Surrogate-model predictions

Crystal & Functional & Remark & Work of separation [J/m²] \\
\hline
tetragonal MoSi$_2$ (110) on a hexagonal AuSn (0001) substrate & surrogate r2SCAN+rVV10 & - & 2.8 \\
hexagonal AlB$_2$ (10$\bar{1}$2) on a tetragonal Ir$_3$Si (101) substrate & surrogate r2SCAN+rVV10 & - & 4.05 \\
rhombohedral Bi$_2$Te$_3$ (0001) on an orthorhombic Sn$_2$S$_3$ (001) substrate & surrogate r2SCAN+rVV10 & - & 0.23 \\
A15 Cr$_3$Si (100) on an orthorhombic antiperovskite Sr$_3$SiO (010) substrate & surrogate r2SCAN+rVV10 & this method failed a lab check: work of separation & 1.68 \\
Fm-3m Ir2P(110) on Fm-3m Mg2Si(110) & surrogate r2SCAN+rVV10 & this method failed a lab check: work of separation & 3 \\
β-Ta$_2$N (0001) on a cubic Si (100) substrate & surrogate r2SCAN+rVV10 & this method failed a lab check: work of separation & 4.05 \\
hexagonal Nb$_4$AlC$_3$ (0001) on a WC-type ZrTe (10$\bar{1}$0) substrate & surrogate r2SCAN+rVV10 & - & 2.26 \\
cubic Ir (100) on a D03 LaMg$_3$ (111) substrate & surrogate r2SCAN+rVV10 & - & 4.35 \\
cubic LuNiSb (100) on a hexagonal BaAgP (10$\bar{1}$0) substrate & surrogate r2SCAN+rVV10 & - & 1.48 \\
P63mc CdBr2(0001) on I4/mmm Ba2HfS4(110) & surrogate r2SCAN+rVV10 & - & 0.17 \\
Pnma SrNbO3(010) on P-3m1 SrMg2Bi2(0001) & surrogate r2SCAN+rVV10 & this method failed a lab check: work of separation & 1.33 \\
P63/mmc Mo2GaC(0001) on P-3m1 SnSe2(0001) & surrogate r2SCAN+rVV10 & this method failed a lab check: work of separation & 3.48 \\